To the reader: each result here is what a machine-learned model estimates the named functional would give, not a calculation or measurement. Some random noise has been added.

At the surrogate HSE06 level, the pair binding strength (energy by which the neutral pair lies below its separate neutral constituents) for an interstitial Zr atom paired with Au on a host lattice site at nearest-neighbour distance in germanium is 1.9 eV.
The entry for monolayer MoSe2 with an extra N atom on the monolayer sitting right next to an added Au atom on top of the layer records the surrogate HSE06 pair dissociation energy (energy needed to split the neutral pair into isolated neutral defects) as about 0.07 eV.
The surrogate HSE06 functional places the binding energy for the first-neighbour pair formed by F substituting for Te and one Fe atom in place of a host Cd atom in CdTe (F-43m) (remark: all defects neutral) at about 0.2 eV.
For BAs containing Au at an interstitial site and one Sr atom in place of a host B atom as nearest neighbours, surrogate HSE06 gives the complex binding energy (sum of the two neutral formation energies minus that of the neutral pair) as 2.1 eV.
Within the surrogate r2SCAN approximation, the dopant segregation energy (positive if the dopant prefers the semiconductor interior to every interface site) for the Fe_i defect at the Si(110) face beneath a layer of TiPt8 (remark: an idealized interface) takes the value about -1.4 eV.
